Estimates, from a fitted model

Columns: ML-estimated highest phonon frequency [cm⁻¹]; ML-estimated shear modulus [GPa]; ML-estimated thermal conductivity λ [W/m·K]; ML-estimated average volume per atom [Å^3]
Bi2WS6: 410 21.4 1.60 23.0
Rb2PtC4O4: 2100 11.4 2.17 18.84
NbNiTe4: 260 22.2 10.1 24.6
H4BrClO4: 3100 6.2 1.00 12.78
EuZr2Si2 (space group No. 139): 360 57 11.2 21.6
HgTe0.97S0.03: 170 14.3 1.20 33.2
Cs4BeSe3O12: 980 11.9 1.11 19.40
Rb2Na6PtW3O15: 920 25.2 1.34 14.72
Co3Bi: 230 43.1 13.0 14.10
Co(SH)2: 2500 16.4 4.32 13.97
HoTm2AsO7: 870 73 2.06 12.70
NiFeH4O2F5: 2200 26.2 2.59 9.95
Fe1.94Ni0.06O3: 650 76 9.3 10.13
La2MgSn0.85Ge0.15O6: 690 77 3.50 12.70
BaCa4Si2F18: 740 27.6 1.51 13.07
EuTe2O5: 760 29.7 1.96 15.40